Machine-learning estimates, not calculations

ML-estimated r²SCAN+rVV10 run on TaTe2(20-1) [C2/m] on a ThNiSn(110) [F-43m] substrate (remark: this method failed a lab check: work of separation) finished: interfacial work of separation = 1.19 J m-2